# Learned estimates of DFT results for possibly hypothetical materials

We ran ML-r2SCAN meta-GGA on Mg4SiIr2Rh6W in Cmmm and found that its ε2 at 0.5 eV excluding the intraband (Drude) term is 52.
When tetragonal Hf5MnZn4 in P4/mmm is calculated with ML-r2SCAN meta-GGA, the ε2 at 0.5 eV excluding the intraband (Drude) term is 37.4.
When tetragonal Hf6Ga3Ge6SiTe2 in I-4m2 is calculated with ML-r²SCAN+rVV10, the ε2 at 0.5 eV excluding the intraband (Drude) term is 42.8.
When rhombohedral CaZrSb2 in R3m is calculated with ML-r²SCAN+rVV10, the ε2 at 0.5 eV excluding the intraband (Drude) term is 9.2.